Surrogate-model predictions

Formula & System & Method & Result \\
\hline
wurtzite GaN & single W atom replacing Ga paired with the H interstitial at nearest-neighbour distance & ML-estimated HSE06 & binding energy associated with W_Ga(+1) + H_i(-1) → W_Ga–H_i(0) 1.39 eV \\
baddeleyite-type HfO2 & complex of Ag replacing a Hf atom and As substituting for Hf & ML-HSE06 & neutral complex dissociation energy 3.41 eV \\